| Compound | Space group | System | Theory | Remark | Result |
|---|---|---|---|---|---|
| amorphous P37Zr30Al25Sc8 oxide | - | - | ML-r2SCAN with HSE06's shift | a learned potential made the glass; this method failed a lab check | predicted Tauc gap 5.71 eV |
| orthorhombic AsBeLiO4 | Pnma, #62 | (1 0 0) slab | ML-r²SCAN | - | surface energy 0.76 J/m2 |